Formula & Symmetry & Method & Formation energy [eV per atom] \\
\hline
TbTa$_{2}$Ru$_{9}$ & R-3m, no. 166 & ML-r2SCAN & -0.1 \\